| crystal | space group | theory | predicted band gap [eV] |
|---|---|---|---|
| Ba3InGeCuO9 | P-1, triclinic | ML-HSE06 | 2.02 |